Machine-learning estimates, not calculations

surrogate r²SCAN+rVV10 run on Re(0001) on TaB(111) (CrB structure) (remark: this method has passed no lab check, and failed one on pairs that react) finished: work of separation W_sep = 5.1 J m-2
surrogate r²SCAN+rVV10 run on K(110) bonded to tetragonal zirconia-structured HfO2(101) (remark: this method failed a lab check: a work of adhesion's change between two substrates) finished: work of separation W_sep = 0.7 J m-2
surrogate r²SCAN+rVV10 run on hexagonal Ti2AlN(0001) deposited on cubic IrSb3(110) (remark: this method failed a lab check: work of separation) finished: work of separation W_sep = 3.4 J m-2
surrogate r²SCAN+rVV10 run on hexagonal CoSn(20-21) deposited on hexagonal Sm(0001) finished: work of separation W_sep = 2.9 J m-2
surrogate r²SCAN+rVV10 run on hexagonal TaB2(0001) deposited on cubic TiC(100) finished: work of separation W_sep = 4.5 J m-2
surrogate r²SCAN+rVV10 run on orthorhombic Sr2Si(100) deposited on orthorhombic AlGaN2(010) [wurtzite (10-10)] finished: work of separation W_sep = 1.6 J m-2
surrogate r²SCAN+rVV10 run on cubic MgAu(110) deposited on cubic ThRh3(100) finished: work of separation W_sep = 3 J m-2
surrogate r²SCAN+rVV10 run on orthorhombic NiGe(011) deposited on orthorhombic Ni3B(001) finished: work of separation W_sep = 4.3 J m-2
surrogate r²SCAN+rVV10 run on Fm-3m ThN(110) on I4/mcm Nb5Si3(101) finished: work of separation W_sep = 3.2 J m-2
surrogate r²SCAN+rVV10 run on tetragonal Hf3Si2(110) deposited on orthorhombic FeAl6(100) finished: work of separation W_sep = 3.5 J m-2
surrogate r²SCAN+rVV10 run on hexagonal NiSb(0001) deposited on hexagonal Ti(0001) finished: work of separation W_sep = 4.3 J m-2
surrogate r²SCAN+rVV10 run on cubic PdAs2(100) deposited on monoclinic As2Se3(010) (remark: this method failed a lab check: work of separation) finished: work of separation W_sep = 0.4 J m-2
surrogate r²SCAN+rVV10 run on P6/mmm YCu5(0001) on P4/nmm BaHCl(001) (remark: this method failed a lab check: work of separation) finished: work of separation W_sep = 0.7 J m-2
surrogate r²SCAN+rVV10 run on R-3c AlF3(0001) on Pnnm FeP2(010) finished: work of separation W_sep = 0.8 J m-2
surrogate r²SCAN+rVV10 run on Fm-3m InTe(111) on R-3m Bi2Te3(0001) (remark: this method failed a lab check: work of separation) finished: work of separation W_sep = 0.5 J m-2
surrogate r²SCAN+rVV10 run on Pmmn RuB2(110) on Pnma ZrGe(110) finished: work of separation W_sep = 3 J m-2
surrogate r²SCAN+rVV10 run on cubic ZrIr3(100) deposited on cubic Xe(100) (remark: this method failed a lab check: work of separation) finished: work of separation W_sep = 0.3 J m-2
surrogate r²SCAN+rVV10 run on hexagonal MoN(11-20) deposited on orthorhombic AlGaN2(100) [wurtzite (11-20)] (remark: this method failed a lab check: work of separation) finished: work of separation W_sep = 3.2 J m-2
surrogate r²SCAN+rVV10 run on Pnma Ni3B(010) on Cmcm Zr3AlN(021) finished: work of separation W_sep = 5 J m-2
surrogate r²SCAN+rVV10 run on cubic CoSi(111) deposited on cubic Au(111) finished: work of separation W_sep = 2.6 J m-2
surrogate r²SCAN+rVV10 run on hexagonal WC(10-10) deposited on tetragonal BaS3(100) (remark: this method failed a lab check: work of separation) finished: work of separation W_sep = 1.2 J m-2
surrogate r²SCAN+rVV10 run on W(110) [Im-3m] deposited on rhombohedral KHoS2(10-14) (remark: this method failed a lab check: work of separation) finished: work of separation W_sep = 1.6 J m-2
surrogate r²SCAN+rVV10 run on hexagonal WSe2(0001) deposited on monoclinic InNbO4(010) finished: work of separation W_sep = 0.4 J m-2
surrogate r²SCAN+rVV10 run on I4/mcm CoSn2(100) on Fm-3m Pt(110) finished: work of separation W_sep = 3.9 J m-2
surrogate r²SCAN+rVV10 run on TiSi2(010) [Cmcm] deposited on cubic Li3Sb(100) (remark: this method failed a lab check: work of separation) finished: work of separation W_sep = 1.4 J m-2
surrogate r²SCAN+rVV10 run on hexagonal VP(10-10) deposited on cubic YZn(100) finished: work of separation W_sep = 2.9 J m-2
surrogate r²SCAN+rVV10 run on cubic Nb(100) deposited on orthorhombic V2C(010) finished: work of separation W_sep = 4.6 J m-2
surrogate r²SCAN+rVV10 run on Pm-3m NiAl(110) on Pm-3m PbTiO3(100) (remark: this method failed a lab check: work of separation) finished: work of separation W_sep = 1.5 J m-2
surrogate r²SCAN+rVV10 run on tetragonal ZnSnAs2(110) deposited on cubic PbF2(110) finished: work of separation W_sep = 0.7 J m-2
surrogate r²SCAN+rVV10 run on tetragonal Mo3B2(201) deposited on hexagonal CrSi2(10-10) (remark: this method failed a lab check: work of separation) finished: work of separation W_sep = 4.5 J m-2
surrogate r²SCAN+rVV10 run on Cmcm Nb2B3(111) on R-3 CaSnF6(11-20) (remark: this method failed a lab check: work of separation) finished: work of separation W_sep = 1.4 J m-2
surrogate r²SCAN+rVV10 run on cubic MgAg(110) deposited on cubic SrHg(110) finished: work of separation W_sep = 1.5 J m-2